Surrogate-model predictions for possibly hypothetical materials (not first-principles results)

ML-r²SCAN run on platinum containing dissolved yttrium at 500 kelvin finished: grain boundary segregation free energy = -0.75 eV